Approximate values from a learned model for known or invented materials (not calculations).

We ran ML-r²SCAN on Zn$_{3}$Be$_{2}$TeS$_{4}$ (space group R3m, No. 160) and found that its formation energy per atom is -0.9 eV per atom.

When Na2Ca9PbNi4Si8O32 (space group P1) is calculated with ML-r²SCAN, the estimated band gap is 1.7 eV.

We ran ML-r²SCAN on Au$_{6}$RhInNb$_{4}$Zr (space group I-4m2, No. 119) and found that its B$_{0}$ is 173 GPa.

We ran ML-r²SCAN on Pt$_{7}$PdSn$_{4}$Ga$_{4}$Sr$_{4}$ (space group C2, No. 5) and found that its modulus of elasticity in shear is 24 GPa.

We ran ML-r2SCAN+rVV10 with HSE06 band edges on the Cu$_{3}$Au (111)/bixbyite-type scandium oxide (110) interface and found that its barrier height Φ$_{Bn}$ is 2.5 eV.

When Ge$_{5}$Te$_{8}$ (space group C2/m, No. 12) is calculated with ML-r²SCAN, the average linear thermal expansion coefficient at room temperature is 18 ×10⁻⁶ K⁻¹.

We ran ML-r2SCAN+U on Ba6Ni5O15 (space group R32) and found that its formation energy per atom is -2.0 eV per atom.

We ran ML-r²SCAN on largely disordered Tl$_{3}$Zr on an a-HfSiO$_{4}$ substrate (remark: a learned potential made the glass) and found that its unrelaxed W$_{sep}$ is 0.8 J m⁻².

When Sn$_{9}$Ge$_{16}$Te$_{75}$ glass is calculated with ML-r2SCAN+rVV10 (remark: a learned potential made the glass), the energy of formation ΔE$_{f}$ is 0.0 eV per atom.

We ran ML-r²SCAN on Cu$_{12}$Mn$_{3}$Cr (space group P4/mmm, No. 123) and found that its formation energy per atom is 0.0 eV per atom.

We ran ML-r2SCAN+rVV10 on Fm-3m CaSe(100) on Ibam Ba2ZnAs2(010) (remark: this method failed a lab check) and found that its work of separation W$_{sep}$ is 0.6 J m⁻².

We ran ML-r2SCAN+rVV10 on the silver (111)/W5Si3-type pentamolybdenum trisilicide (101) interface (remark: this method failed a lab check) and found that its work of separation W$_{sep}$ is 2.5 J m⁻².

When a Nb$_{21}$S$_{8}$ (110)/thallium bromide (110) stack is calculated with ML-r2SCAN+rVV10 (remark: this method failed a lab check), the work of separation W$_{sep}$ is 1.5 J m⁻².

When the (013) SnIn$_{3}$Mg$_{4}$ surface (space group Pmma, No. 51) is calculated with ML-RPBE, the RPBE-calculated oxygen adsorption energy ΔE_O* is -1.1 eV.

When PdRhNi$_{6}$ (space group P4/mmm, No. 123) is calculated with ML-r²SCAN, the B$_{0}$ is 211 GPa.

We ran ML-r2SCAN+rVV10 with HSE06 band edges on a Sr dopant on an Ag site in Al$_{3}$AgAs$_{2}$Te$_{2}$ (space group P-4m2, No. 115) (optimal growth conditions for forming the defect) (remark: further charges may be stable) and found that its energy of defect formation with the Fermi level at the gap centre is 2.1 eV.